Q: What does an ML model of a dielectric-dependent hybrid + SOC give for NaNbO3/NaTa0.25Nb0.75O3 on BaSn0.5Ge0.5O3(001) (remark: this method failed a lab check)?
A: The ΔEv (NaNbO₃ relative to NaTa₀.₂₅Nb₀.₇₅O₃) is 0.04 eV.

Task: estimate the ML-HSE06 result for orthorhombic NaTaWS₄ (Pmmn).
Answer: electronic part of the relative permittivity (εel) 9.1

Q: What does ML-r²SCAN+rVV10 give for triclinic MgAs₂H₂Cl₂F₂ (P-1) (remark: without LO-TO splitting)?
A: The highest Γ-point phonon frequency is 2314 cm⁻¹.

Q: What does ML-r2SCAN give for a-SiO₂/a-HfO₂ (oxide layer: 75% Th + 25% Ga) (remark: a learned potential made the glass; this method failed a lab check; the HfO2 is largely crystalline)?
A: The gate threshold voltage shift is -0.291 V.

Q: What does ML-r²SCAN+rVV10 give for an YPO₄ (100)/CaO (100) junction (remark: this method failed a lab check)?
A: The interface separation energy is 0.81 J/m².

Q: What does ML-r2SCAN give for orthorhombic In₅Pt (Pnma)?
A: The formation energy is -0.25 eV per atom.

Q: What does ML-r²SCAN+rVV10 give for the Bi (0001)–C-ended Ti₃AlC (001) (antiperovskite type) interface (remark: this method failed a lab check)?
A: The work of interfacial separation per unit area is 1.12 J/m².

Task: estimate the ML-r2SCAN result for TlLu4N3 (P63/mmc).
Answer: shear modulus 93 GPa

Task: estimate the ML-r2SCAN result for orthorhombic Y₂HfO₅ (Cmcm) (remark: without LO-TO splitting).
Answer: highest Γ-point phonon frequency 708 cm⁻¹

Task: estimate the ML-HSE06 + SOC result for the junction between Si₁₋ₓGeₓ (x = 0.4375) and Si₁₋ₓGeₓ (x = 0.1875) grown on Si(001) (remark: this method failed a lab check).
Answer: ΔEv (Si₀.₅₆₂₅Ge₀.₄₃₇₅ relative to Si₀.₈₁₂₅Ge₀.₁₈₇₅) 0.26 eV

Q: What does ML-r2SCAN give for triclinic AlIn₂Si₃Ag₃Te₁₂ (P-1) (at 300 K)?
A: The lattice thermal conductivity without isotope scattering is 0.78 W/(m K).

Q: What does ML-r²SCAN+D3 give for non-crystalline Ga₁₅As₁₁Te₅₉Se₁₅ (at.%) (remark: a learned potential made the glass)?
A: The estimated band gap Eg excluding band-tail states is 1.01 eV.